ML-r²SCAN with HSE06 band edges predicts that niobium at the hafnium position in triclinic ordered Hf0.875Zr0.125O2 (No. 1) (in the growth that favours it most) (remark: further charges may be stable) has a formation energy (charge -1, Fermi level at VBM) of 5.30 eV.